# Values estimated by a neural network for possibly hypothetical materials

formula, symmetry, theory, result
Na2TiI2Cl4, #139, ML-r2SCAN, r2SCAN band gap without spin-orbit coupling 1.44 eV
CaBaMgIn, #7, ML-r2SCAN, elastic stiffness C13 13 GPa
Ag6Ge2PdF18, #8, ML-r2SCAN, energy separation to the next conduction band 0.36 eV
Al2Co19Ni18Rh, #47, ML-r2SCAN, ρ_0λ along the best axis 8.1 ×10⁻¹⁶ Ω m²